ML-r²SCAN predicts that rhombohedral W$_3$Ni$_3$Zr$_3$C$_6$N$_{28}$ in R3 has a hole effective mass of 6 m0.
ML-r2SCAN+rVV10 gives CeBi3Se18Br10 in I-4 a hole effective mass of 16 m0.
ML-r2SCAN+U predicts that triclinic GaFeBa$_3$O$_6$ in P$\bar{1}$ has a hole effective mass of 14 m0.
ML-r2SCAN+rVV10 gives orthorhombic C$_2$H$_2$K$_2$N$_{10}$ in P2$_1$2$_1$2$_1$ a hole effective mass of 16 m0.
ML-r²SCAN predicts that Na2Ac2TiC3O12 in C2/c has a hole effective mass of 5 m0.
ML-r2SCAN+rVV10 predicts that monoclinic Cr$_4$VP$_3$Se$_{12}$ in P2$_1$ has a hole effective mass of 4 m0.
ML-r²SCAN predicts that monoclinic LiNa$_2$K$_3$TeO$_6$ in Cc has a hole effective mass of 13 m0.
ML-r2SCAN+U gives triclinic MoSc$_2$CaO$_6$ in P1 a hole effective mass of 14 m0.
ML-r2SCAN+U gives Mg7PtMo16O32 in P1 a hole effective mass of 11 m0.
ML-r2SCAN+rVV10 predicts that triclinic B$_{15}$H$_{13}$SO$_3$ in P$\bar{1}$ has a hole effective mass of 11 m0.
ML-r2SCAN+rVV10 gives monoclinic YK$_2$SbTe$_4$ in P2/m a hole effective mass of 0.7 m0.
ML-r2SCAN+rVV10 gives monoclinic In$_{14}$Sb$_3$As$_8$P$_3$ in C2 a hole effective mass of 0.4 m0.